Machine-learning estimates, not calculations

ML-predicted r²SCAN+rVV10 predicts that Pbcn W2C(010) deposited on Pnma Sn2S3(001) (remark: this method failed a lab check: work of separation) has a work of separation W_sep of 2.48 J/m².